Estimated by a model fitted to DFT

surrogate r²SCAN+rVV10 run on Sb(0001) grown on Ra(110) finished: work of separation = 0.8 J/m²
surrogate r²SCAN+rVV10 run on AgI(100) grown on monoclinic HfO2(11-1) finished: work of separation = 0.4 J/m²